Surrogate-model predictions

[ML-hybrid DFT (HSE06)] alpha-alumina, nitrogen–calcium defect pair (N_i–Ca_Al) (remark: shallow levels aren't counted): transition level above valence band (+1/0) = 1.95 eV
[surrogate hybrid DFT (HSE06)] 4H-silicon carbide, tantalum–arsenic defect pair (TaSi–AsSi) (remark: shallow levels aren't counted): transition level above valence band (+1/0) = 2.44 eV
[estimated hybrid DFT (HSE06)] hafnium oxide (Pca21), carbon–beryllium defect pair (CHf–BeHf) (remark: shallow levels aren't counted): transition level above valence band (+3/+2) = 0.64 eV
[ML-hybrid DFT (HSE06)] wurtzite gallium nitride, nitrogen–selenium defect pair (N_i–Se_N) (remark: shallow levels aren't counted): transition level above valence band (+2/+1) = 0.95 eV
[ML-hybrid DFT (HSE06)] zircon (ZrSiO4), lanthanum–boron defect pair (LaZr–BSi) (remark: shallow levels aren't counted): transition level above valence band (+1/0) = 0.15 eV
[ML-estimated hybrid DFT (HSE06)] cubic yttrium oxide, hydrogen–scandium defect pair (H_i–Sc_Y) (remark: shallow levels aren't counted): transition level above valence band (+1/-1) = 3.58 eV
[ML-estimated hybrid DFT (HSE06)] wurtzite aluminum nitride (P63mc), titanium–chlorine defect pair (TiAl–ClN) (remark: shallow levels aren't counted): transition level above valence band (+1/0) = 5.1 eV
[ML-hybrid DFT (HSE06)] diamond cubic silicon, tin–ruthenium defect pair (SnSi–RuSi) (remark: shallow levels aren't counted): transition level above valence band (+1/0) = 0.86 eV